Estimated by a model fitted to DFT

estimated r2SCAN+rVV10 gives cubic ScS(100) on top of monoclinic ScNbO₄(110) (remark: this method failed a lab check: work of separation) a work of separation of 0.8 J/m².